Estimated by a model fitted to DFT

compound & method & remark & work of separation (WoS) [J m-2] \\
\hline
ζ-Fe2N-type W$_2$C(101)/rhombohedral NiCl$_2$(0001) interface & ML-estimated r2SCAN+rVV10 & this method failed a lab check: work of separation & 0.59 \\
cubic antiperovskite K$_3$OI(100)/tetragonal BaSe$_3$(001) interface & ML-estimated r2SCAN+rVV10 & - & 0.64 \\